A Zn<sub>Te</sub> center in cubic ZnTe was studied in ML-HSE06 (remark: further charges may be stable), where its ε(0/1−) − E<sub>v</sub> equals 1.4 eV.
Within ML-RPBE, the (001) surface of In<sub>2</sub>BPSe<sub>6</sub> (P2<sub>1</sub>/m) is found to have a DFT (RPBE) adsorption energy for H* of 1.0 eV.
cubic Li<sub>2</sub>S (110) with a rhombohedral CaSnF<sub>6</sub> (01-12) overlayer was studied in ML-r2SCAN+rVV10 with HSE06 band edges, where its ΔE<sub>v</sub> (CaSnF<sub>6</sub> relative to Li<sub>2</sub>S) equals -5.2 eV.
the RuO<sub>2</sub>/CdSe (0001) metal-semiconductor junction was studied in ML-r²SCAN, where its γ<sub>int</sub> equals 0.3 J m⁻².
The (110) surface of HfIrTiGa (F-43m) was studied in ML-r²SCAN, where its surface formation energy equals 1.7 J m⁻².
In<sub>2</sub>O<sub>3</sub>-GeO<sub>2</sub>-Al<sub>2</sub>O<sub>3</sub>-Ga<sub>2</sub>O<sub>3</sub> glass (molar ratio 41.5:37.4:11.4:9.8) was studied in ML-r²SCAN (remark: a learned potential made the glass), where its ε<sub>s</sub> equals 13.
SnInCo<sub>3</sub>Se<sub>2</sub> (R-3m) was studied in ML-r²SCAN, where its r2SCAN electronic dielectric constant equals 30.
Within ML-r²SCAN, a Vac<sub>S</sub><sup>0</sup> center in Al<sub>2</sub>Zn<sub>3</sub>S<sub>6</sub> (R3) (μ_S at the S-rich limit) is found to have an energy of formation of 3.3 eV.
The (121) surface of MoAgRbS<sub>4</sub> (I-4) was studied in ML-r2SCAN+rVV10, where its IP equals 5.7 eV.
amorphous Pb53Ba35S12 oxide was studied in ML-r²SCAN (remark: a learned potential made the glass), where its ε<sub>s</sub> equals 15.
Within ML-r2SCAN+U, with HSE06's ε∞, WMn<sub>2</sub>CdO<sub>6</sub> (P-1) is found to have an ε<sub>s</sub> of 19.
Tl3Pt on amorphous HfO2 was studied in ML-r²SCAN (remark: a learned potential made the glass; this method failed a lab check), where its effective workfunction Φ<sub>eff</sub> equals 3.9 eV.
Within ML-r2SCAN with HSE06 band edges, the ZrNi<sub>2</sub>Ga/GaP (001) metal-semiconductor junction (remark: this method failed a lab check) is found to have an n-SBH of 1.0 eV.
Within ML-r²SCAN, the Zn/3C-SiC (110) metal-semiconductor junction is found to have a γ<sub>int</sub> of 2.1 J m⁻².
Within ML-r²SCAN, NiAs on AlGaAs2(001) is found to have a γ<sub>int</sub> of 1.0 J m⁻².
Within ML-r²SCAN, Pt<sub>9</sub>Ir<sub>9</sub>Sc<sub>13</sub>Y (P1) is found to have a bulk elastic modulus of 172 GPa.
the GaAs<sub>0.375</sub>P<sub>0.5</sub>Sb<sub>0.125</sub>–In<sub>0.3125</sub>Al<sub>0.4375</sub>Ga<sub>0.25</sub>As<sub>0.625</sub>P<sub>0.375</sub> heterointerface, pseudomorphic on InAs<sub>0.875</sub>Sb<sub>0.125</sub>(001) was studied in ML-HSE06 + SOC (remark: this method failed a lab check), where its ΔE<sub>v</sub> (GaAs<sub>0.375</sub>P<sub>0.5</sub>Sb<sub>0.125</sub> relative to In<sub>0.3125</sub>Al<sub>0.4375</sub>Ga<sub>0.25</sub>As<sub>0.625</sub>P<sub>0.375</sub>) equals 0.4 eV.
Within ML-r2SCAN+rVV10, PuY<sub>3</sub>Cs<sub>3</sub>S<sub>8</sub> (R-3m) is found to have an effective mass of holes of 1.7 mₑ.
the YAl<sub>x</sub>Sc<sub>1−x</sub>O<sub>3</sub> (x = 0.5)–NaTaO<sub>3</sub> heterointerface, pseudomorphic on AgNbO<sub>3</sub>(001) was studied in an ML model of a dielectric-dependent hybrid + SOC (remark: this method failed a lab check), where its ΔE<sub>c</sub> (NaTaO<sub>3</sub> relative to YAl<sub>0.5</sub>Sc<sub>0.5</sub>O<sub>3</sub>) equals -2.6 eV.
the a-Zr<sub>0.7</sub>Be<sub>0.3</sub>O<sub>1.7</sub>/GaN insulator-semiconductor interface was studied in ML-r2SCAN with hybrid band edges (remark: a learned potential made the glass; this method failed a lab check), where its CBO (barrier for electrons) equals 1.5 eV.
Cs2SO4 (Pnma) was studied in ML-r²SCAN, where its formation enthalpy equals -2.1 eV/atom.
Within ML-GW (G0W0 from r2SCAN), Zn<sub>4</sub>Se<sub>3</sub>S (P6<sub>3</sub>/mmc) is found to have a predicted E<sub>gap</sub> of 2.8 eV.
Ni and Co on each other's sites in Co28Ni (I-43m) (charge: 0) was studied in ML-r²SCAN, where its ΔE for site exchange of a nearby atom pair equals -0.2 eV.
glassy Fe<sub>74</sub>B<sub>14</sub>Zr<sub>12</sub> was studied in ML-r²SCAN (remark: a learned potential made the glass; the modulus is about 15% above a fully relaxed glass's), where its Young's modulus of elasticity equals 141 GPa.
Zn<sub>3</sub>Hf<sub>3</sub>Ge<sub>2</sub>Si (P-3m1) was studied in ML-r²SCAN, where its bulk elastic modulus equals 126 GPa.
Within ML-PBEsol, Be<sub>2</sub>Ta<sub>2</sub>Si (I4/mmm) is found to have a G-modulus of 122 GPa.
Within ML-r2SCAN with HSE06's shift, Hf<sub>0.57</sub>Ti<sub>0.39</sub>Zr<sub>0.04</sub>O<sub>1.08</sub>N<sub>0.61</sub> glass (remark: a learned potential made the glass; this method failed a lab check) is found to have a predicted Tauc bandgap E<sub>g</sub> of 3.2 eV.
A Vac<sub>Se</sub> center in Al<sub>2</sub>GeSe (Pna2<sub>1</sub>) was studied in ML-DD-RSH-CAM (remark: further charges may be stable), where its ε(1+/0) − E<sub>v</sub> equals 0.8 eV.
Within ML-r²SCAN, amorphous Ca68Ti21B6Mg5 (remark: a learned potential made the glass; the modulus is about 15% above a fully relaxed glass's) is found to have a Young's modulus of elasticity of 21 GPa.
Within ML-r2SCAN+D3, amorphous As27Se49S24 (remark: a learned potential made the glass) is found to have an energy of formation of 0.0 eV/atom.
Within ML-r²SCAN, YLaCa<sub>2</sub>F<sub>10</sub> (Pmc2<sub>1</sub>) (remark: without LO-TO splitting) is found to have a top zone-centre optical mode of 476 cm-1.
Within ML-r²SCAN, the (10-12) surface of Zr4N3As (P63/mmc) is found to have a work function of 3.2 eV.